Surrogate-model predictions (not simulated directly).

| crystal | space group | functional | remark | highest Γ-point phonon frequency [cm-1] |
|---|---|---|---|---|
| GaLaOS2 | Pca21 | ML-r2SCANh | without LO-TO splitting | 539 |
| RhIn2Ru3(PO4)6 | R3m | ML-r2SCAN+U | without LO-TO splitting | 1170 |
| CaLaAgS3 | C2/c | ML-r²SCAN | without LO-TO splitting | 283 |
| yttrium gallium oxide (Y3GaO6) | Ia-3 | ML-r²SCAN | without LO-TO splitting | 615 |
| YGa4Cu4Pt4 | P4/nbm | ML-r²SCAN | without LO-TO splitting | 253 |
| zirconium copper phosphide (ZrCu2P) | I41/amd | ML-r²SCAN | without LO-TO splitting | 345 |
| ThTi6N2 | I4/mmm | ML-r²SCAN | without LO-TO splitting | 587 |
| ZrTaP3O12 | R3c | ML-r²SCAN | without LO-TO splitting | 1291 |